Estimates for ideal, clean interfaces

P-3m1 TiS2(0001) on I4/mmm Th2N2Te(101) was studied in estimated r2SCAN+rVV10, where its work of separation equals 0.91 J/m².

the Rh (001)/LaB6 (111) interface was studied in estimated r2SCAN+rVV10 (remark: this method has passed no lab check, and failed one on pairs that react), where its work of separation equals 3.45 J/m².

Within estimated r2SCAN+rVV10, a film of HfSe3 (001) [P2_1/m] on Mg2Sn (110) [Fm-3m] is found to have a work of separation of 0.73 J/m².

a film of FeNi (001) [P4/mmm] on ZnSnO3 (11-20) [R3c] was studied in estimated r2SCAN+rVV10 (remark: this method failed a lab check: work of separation), where its work of separation equals 3.17 J/m².

Within estimated r2SCAN+rVV10, a film of Ti5Se4 (100) [I4/m] on Pr2O2Se (0001) [P-3m1] (remark: this method failed a lab check: work of separation) is found to have a work of separation of 0.69 J/m².

a film of CoGe (001) [C2/m] on PtSe2 (0001) [P-3m1] was studied in estimated r2SCAN+rVV10, where its work of separation equals 1.44 J/m².

a film of TbHg (111) [Pm-3m] on C (111) [Fd-3m] was studied in estimated r2SCAN+rVV10 (remark: this method failed a lab check: work of separation), where its work of separation equals 4.01 J/m².

P21/m MoTe2(001) on Pm-3m LaPb3(111) was studied in estimated r2SCAN+rVV10, where its work of separation equals 0.61 J/m².